# Output of a DFT surrogate for materials that may not exist (not calculations)

| crystal | space group | system | functional | remark | result |
|---|---|---|---|---|---|
| amorphous Ge₂₄Si₈Te₄₆Se₂₂ | - | - | ML-r2SCAN+D3 | a learned potential made the glass | predicted gap without tail states 1.13 eV |
| tetragonal InGaTeO₆ | P4₂nm | - | ML-r²SCAN | - | electron effective mass 0.238 m_e |
| trigonal Y₂RuO₆ | P3̄m1 | (101̄0) surface | ML-r²SCAN | - | surface energy 0.83 J/m2 |
| Hf5MnZn4 | P4/mmm | - | ML-r²SCAN | - | shear modulus 61 GPa |
| triclinic ScAsPd₂O₇ | P1̄ | - | ML-r2SCAN+rVV10 | - | shear modulus 69 GPa |
| largely disordered Mg₃Mo/a-ZrO₂ gate stack, with 2 interfacial O atoms per nm² | - | - | ML-r²SCAN | a learned potential made the glass | unrelaxed work of separation 3.36 J/m² |
| HgTa2O6 | Pbcn | - | ML-r2SCAN+rVV10 | - | hole mass 2.60 m_e |
| La4ZrN4 | R-3m | neutral N vacancy, N-rich | ML-r²SCAN | - | formation energy 3.86 eV |
| Zn(0001) (P6₃/mmc) on a Ca₄P₂O(001) (I4/mmm) substrate | - | - | ML-r2SCAN+rVV10 | this method failed a lab check | work of separation 0.93 J/m² |
| amorphous Zr80Sr20 oxide | - | - | ML-r2SCAN+rVV10 | a learned potential made the glass | Young's modulus 114 GPa |
| trigonal LaSnSbO₆ | P312 | - | ML-r²SCAN | - | mean lattice thermal conductivity with one isotope of each element at 300 K by the Boltzmann equation in r2SCAN 8.7 W/(m K) |
| orthorhombic TaPdAs | Pnma | (112) surface | ML-RPBE | - | adsorption energy of H by RPBE -0.57 eV |